| Formula | Space group | Functional | Remark | Estimated band gap [eV] |
|---|---|---|---|---|
| BaBi14Se3S21 | P1 | ML-r2SCAN meta-GGA | - | 1.18 |
| FeMn9Sc2 | P4/mmm, tetragonal | ML-r2SCAN meta-GGA | - | 0.00 |
| NbV7W4O24 | Immm | ML-r2SCAN+U | - | 0.25 |
| MoNb5S4 | P1, triclinic | ML-r2SCAN+rVV10 | - | 0.00 |
| Ba4Sr2SbAs2P | P-1 | ML-r2SCAN+rVV10 | - | 1.08 |
| Ag12Mg4PdZn3 | Amm2, orthorhombic | ML-r2SCAN meta-GGA | - | 0.00 |
| LaZnCu3Sn2S7 | P-1 | ML-r2SCAN meta-GGA | - | 1.42 |
| Ca7O16PtSr8 | P-1, triclinic | ML-r2SCAN meta-GGA | - | 2.32 |
| Al3La3Mn2Se3Zn | F-43m, cubic | ML-r2SCAN meta-GGA | - | 0.00 |
| AcLaS2 | R-3m, rhombohedral | ML-r2SCAN meta-GGA | - | 0.00 |
| Hf2Nd4O15Pr2Zr | P-1, triclinic | ML-r2SCAN meta-GGA | 4f levels left out | 4.56 |
| Al6Ge2PoSe3 | I4mm | ML-r2SCAN+rVV10 | - | 0.79 |
| C2Cu2LiNa5O14P2 | Pm, monoclinic | ML-r2SCAN+U | - | 1.74 |
| Ag2HgNpO6 | P-1, triclinic | ML-r2SCAN meta-GGA | - | 0.30 |
| CoGeW8 | Cmmm, orthorhombic | ML-r2SCAN meta-GGA | - | 0.00 |
| Cu6Mg2Si3 | Ibam, orthorhombic | ML-r2SCAN meta-GGA | - | 0.00 |